Properties predicted by machine learning for known or invented materials:

When monoclinic Y<sub>8</sub>ScAl<sub>7</sub>O<sub>24</sub> in #11 is calculated with ML-r2SCAN meta-GGA, the enthalpy of formation is -3.67 eV per atom.
We ran ML-r2SCAN meta-GGA on tetragonal BiRhAl<sub>5</sub> in #123 and found that its enthalpy of formation is -0.26 eV per atom.
When monoclinic Al<sub>5</sub>GeTe<sub>5</sub> in #12 is calculated with ML-r2SCAN+rVV10, the enthalpy of formation is -0.34 eV per atom.
When orthorhombic PScAu<sub>6</sub> in #25 is calculated with ML-r2SCAN meta-GGA, the enthalpy of formation is -0.31 eV per atom.
When monoclinic Li<sub>16</sub>Mg<sub>7</sub>Ga<sub>8</sub>GeF<sub>56</sub> in #12 is calculated with ML-r2SCAN meta-GGA, the enthalpy of formation is -3.21 eV per atom.
We ran ML-r2SCAN+rVV10 on hexagonal Sr<sub>2</sub>YPd<sub>9</sub> in #189 and found that its enthalpy of formation is -0.58 eV per atom.
When tetragonal Ag<sub>3</sub>ZnIn in #83 is calculated with ML-r2SCAN meta-GGA, the enthalpy of formation is 0.00 eV per atom.
When cubic La<sub>2</sub>MgHg<sub>4</sub>Bi<sub>3</sub> in #215 is calculated with ML-r2SCAN meta-GGA, the enthalpy of formation is -0.47 eV per atom.
When tetragonal KLiFe<sub>2</sub>Si<sub>4</sub>O<sub>12</sub> in #111 is calculated with ML-r2SCAN+U, the enthalpy of formation is -2.65 eV per atom.
When Ba6Br5Cl7 in Amm2 is calculated with ML-r2SCAN+rVV10, the enthalpy of formation is -2.81 eV per atom.
When tetragonal FeRh<sub>2</sub>Au<sub>2</sub> in #139 is calculated with ML-r2SCAN meta-GGA, the enthalpy of formation is -0.04 eV per atom.
When Y2HfGeN2 in R-3m is calculated with ML-r2SCAN meta-GGA, the enthalpy of formation is -1.53 eV per atom.